# Values estimated by a neural network (not first-principles results)

compound & symmetry & theory & result \\
\hline
ordered Ga$_3$Sn$_{0.25}$Ge$_{0.75}$ & R$\bar{3}$m, no. 166 & ML-r2SCAN & shear modulus 22 GPa \\
NaGdCoWO$_6$ & P2$_1$, no. 4 & ML-r²SCAN+U and HSE06 & static relative permittivity 18 \\